* Gd₃Si₅/ZnO(101̄0) interface: ML-r2SCAN with HSE06 band edges (remark: this method failed a lab check; 4f levels left out) electron barrier height -0.33 eV